Machine-learning estimates for known or invented materials.

compound	space group	functional	result
AcFCl2	P21/m	ML-DFT-r2SCAN	hole mass 2.65 m_e
HfKCs$_2$OF$_5$	I4mm, no. 107	ML-PBE0	estimated VBM–CBM gap 7.06 eV